Surrogate-model predictions

Compound; Space group; Case; Functional; Result
β-Ga2O3; -; one C atom in place of a host O atom and a single Be interstitial side by side; ML-HSE06; energy released by the reaction C_O(0) + Be_i(+2) → C_O–Be_i(+2) 0.23 eV
hexagonal La2O3; P-3m1; Ca in place of one La atom paired with a La interstitial; ML-estimated HSE06; energy lowering upon pairing, Ca_La(-1) + La_i(+3) → Ca_La–La_i(+2) 1 eV
α-Al2O3; R-3c; B_Al substitutional defect and the Sb-on-Al substitution on neighbouring sites; surrogate HSE06; binding energy (positive if they attract) (B_Al(-2) + Sb_Al(-2) → B_Al–Sb_Al(-4)) 0.79 eV
diamond-cubic germanium; -; defect pair of Co at an interstitial site and vanadium at an interstitial site; surrogate HSE06 hybrid DFT; binding energy (positive if they attract) (between neutral defects) 0.61 eV
c-Si; -; Mg on Si's site next to interstitial O; ML-predicted HSE06; energy lowering upon pairing, Mg_Si(0) + O_i(0) → Mg_Si–O_i(0) 1.26 eV
4H-SiC; -; Au_C-H_i complex; surrogate HSE06; fixed-charge binding energy (q = -2) 1.24 eV
monoclinic HfO2; -; O vacancy beside a P_O substitution; ML-HSE06; association energy for P_O(-1) + v_O(0) → P_O–v_O(-1) 0.43 eV
cubic diamond (C); -; interstitial C next to interstitial Fe; ML-predicted HSE06; binding energy (positive if they attract) (Fermi level at the valence band's top) 2 eV
wurtzite AlN; P63mc; Mn on Al's site next to interstitial vanadium (V, which isn't a vacancy); ML-estimated DFT-HSE06; E_bind ((Mn_Al–vanadium_i)[0] formed from Mn_Al[-1] + vanadium_i[+1], isolated defects minus complex) 1.44 eV
crystalline InGaZnO4, with Ga and Zn ordered in rows; -; Sc substituting for Ga as a nearest neighbour of Ga occupying one Zn site; ML-HSE06; binding energy (positive if they attract) (Ga_Zn(+1) + Sc_Ga(0) → Ga_Zn–Sc_Ga(+1)) 0.04 eV
monoclinic ZrO2; P21/c; extra Li atom between lattice sites as a nearest neighbour of substitutional C on the O site; ML-predicted HSE06; energy gain upon C_O(+4) + Li_i(+1) → C_O–Li_i(+5) -0.24 eV
rhombohedral perovskite LaAlO3; -; N on O's site next to Zr on Al's site; surrogate HSE06; charge-conserving binding energy for N_O(+3) + Zr_Al(+1) → N_O–Zr_Al(+4) -0.55 eV
β-Si3N4; -; nearest-neighbour pair of the Nb-on-Si substitution and a single In atom replacing Si; estimated HSE06; pair binding energy at total charge -1 0.11 eV
CuAu-I ordered InGaAs2; -; Sr_In substitutional defect immediately neighbouring P at a site normally held by In, an ordered alloy; surrogate HSE06; binding energy associated with P_In(+2) + Sr_In(-1) → P_In–Sr_In(+1) 0.79 eV
Hf0.5Zr0.5O2 in hafnia's polar orthorhombic form, with Hf and Zr in alternate (001) planes; -; N on O's site next to Ti on Zr's site; surrogate HSE06; charge-conserving binding energy for N_O(+3) + Ti_Zr(0) → N_O–Ti_Zr(+3) 1.17 eV
wurtzite GaN; -; 1NN complex of one Mo atom in place of a host Ga atom with a single Zr atom replacing Ga; ML-predicted HSE06; binding energy of the pair in charge state +4 -1.33 eV
bixbyite Sc2O3; -; 1NN complex of a vacant Sc site with the Re-on-Sc substitution; ML-predicted HSE06; complex binding energy, Re_Sc(+2) + v_Sc(-3) → Re_Sc–v_Sc(-1) 1.92 eV
2H-MoS2; P63/mmc; Mo at an interstitial site adjacent to Re on the Mo sublattice; ML-estimated HSE06; energy lowering upon pairing, Re_Mo(0) + Mo_i(+1) → Re_Mo–Mo_i(+1) 0.77 eV
α-quartz SiO2; -; B on Si's site next to interstitial Si; ML-predicted HSE06; charge-conserving binding energy for B_Si(0) + Si_i(+2) → B_Si–Si_i(+2) 2.57 eV
Si2N2O; Cmc21; nearest-neighbor pair of yttrium substituting for silicon and copper on the silicon site; ML-predicted HSE06; binding energy for Cu_Si(-2) + Y_Si(-1) → Cu_Si–Y_Si(-3) -0.72 eV
fluorite CaF2; -; complex of sodium replacing a calcium atom and niobium in place of one calcium atom; ML-estimated HSE06; binding energy of the complex formed via Na_Ca(-1) + Nb_Ca(0) → Na_Ca–Nb_Ca(-1) 0.09 eV
SiGe, ordered as zinc blende (the real alloy is random); -; interstitial H beside Sb replacing a Ge atom; estimated HSE06; fixed-charge binding energy for Sb_Ge(+1) + H_i(-1) → Sb_Ge–H_i(0) 0.63 eV
tetragonal SrTiO3; I4/mcm; substitutional Si on the Sr site and substitutional B on the Sr site side by side; estimated HSE06; binding energy (positive if they attract) (B_Sr(+2) + Si_Sr(+2) → B_Sr–Si_Sr(+4)) 0.39 eV
wurtzite ZnO; P63mc; K-on-Zn substitution and Li occupying one Zn site side by side; ML-estimated HSE06; binding energy when E_F lies at the conduction band's bottom -0.34 eV